Output of a DFT surrogate for known or invented materials (not calculations):

ML-DFT (PBEsol) predicts that Mo8Zn (R-3) has a ρ(300 K) of 26.9 μΩ cm.

ML-DFT (r2SCAN) predicts that the Y-Ho-Cd-Ni compound Y2Ho3Cd5Ni20 (F-43m, #216) has a ρ(300 K) of 22.6 μΩ cm.